Note: every value here is a machine-learned estimate of the named method's result; none was calculated or measured. Some random noise has been added.

Question: For a single Ni atom replacing Ge and Se on the O sublattice in adjacent positions in the rutile GeO2 lattice (remark: all defects neutral), what is the defect-pair binding energy in ML-predicted HSE06? Answer: 1.7 eV.
If you need the defect-pair binding energy (all species neutral, positive for attraction) for the nearest-neighbour pair of a single F adatom and a single Ni adatom in monolayer WS2, ML-predicted HSE06 gives 3.5 eV.
Using ML-predicted HSE06, we find that the defect-pair binding energy for the 1NN complex of an extra Zn atom on the monolayer with Au occupying one Te site in monolayer MoTe2 (remark: all defects neutral) is 1.7 eV.
Property: binding energy; system: a defect pair in bulk 2H-WS2 with an interstitial Cu atom next to Mn on the W sublattice (remark: all defects neutral); ML-predicted HSE06 value: 1.5 eV.
What does ML-predicted HSE06 give for the binding energy of one Mo atom in an interstitial position paired with one Fe atom in an interstitial position at nearest-neighbour distance in bixbyite Sc2O3 (remark: all defects neutral)? about 0.1 eV.
